Machine-learning estimates for possibly hypothetical materials (not calculations)

[ML-r2SCAN+rVV10] triclinic C30H18N10PtCd6 (#2): cohesive energy with SOC = 5.10 eV per atom